Estimates, from a fitted model

Columns: ML-estimated thermal expansion coefficient [10⁻⁶/K]; ML-estimated bulk modulus [GPa]; ML-estimated atomic volume [Å³ per atom]
MnB1.9Ga0.1 | 8.8, 167, 8.18
Co3N | 12.5, 207, 9.86
Ho₀.₈₅Tb₀.₁₅ (P6₃/mmc) | 10.2, 39.9, 31.2
Fe₄.₃₆Ni₂.₆₄ | 11.8, 128, 11.89
Eu₂Mo₃S₁₂ | 14.1, 35.9, 22.8
Pr0.9Sm0.1Co1.78As2 | 15.7, 82, 17.13
HBi₀.₁Eu₂.₉O₄ | 13.3, 96, 14.39
CsSnICl2 | 26.6, 18.7, 38.0